RbBa4Sb3O (I4/mcm) by ML-r2SCAN+rVV10 => predicted band gap E_g 1.31 eV
non-crystalline Si₂₄Al₁₄.₁O₄₇N₁₄.₈ by ML-r²SCAN (remark: a learned potential made the glass) => formation energy -2.46 eV atom⁻¹
ZnTe₄(0 1 0) surface (Pmna) by ML-r²SCAN => energy of fluorine adsorption with the regularized-restored SCAN (r²SCAN) functional 0.64 eV
SrIrPdGa2 (P4/nmm) by ML-r²SCAN => modulus of rigidity 28.2 GPa
non-crystalline Ba₂₁Ge₁₃.₆W₄.₃O₆₁.₁ by ML-r2SCAN with HSE06's shift (remark: a learned potential made the glass; this method failed a lab check) => predicted Tauc gap 4.75 eV
BaLuO(BO3) (Pccn), neutral B vacancy, B-rich by ML-r²SCAN => defect formation energy 8.90 eV
Ta₂NbMn₅ (C222₁) by ML-r²SCAN => predicted band gap E_g 0.00 eV
Ti5CuMg3 (P63/mcm), (10-12) surface by ML-r2SCAN+rVV10 => surface energy per unit area 1.71 J/m²
Sr₄Ca₂Sn₉O₂₄ (P1) by ML-r²SCAN => ion-clamped dielectric constant 3.70
Li₃Ca₃AlP₄ (P6₃mc) by ML-r2SCAN+rVV10 => CBM effective mass 0.51 m0
amorphous Mo76Zn24 oxide by ML-r²SCAN (remark: a learned potential made the glass) => static relative permittivity 12.3
La3NiGa3Si2 (P-62m) by ML-r²SCAN => formation energy from the elements -0.65 eV atom⁻¹